Neural-network predictions for known or invented materials (not calculations):

a-GeSbS (atomic ratio Ge:Sb:S = 15:12:73) was studied in an ML model of a learned potential, where its volumetric mass density equals 2.84 g/cm³.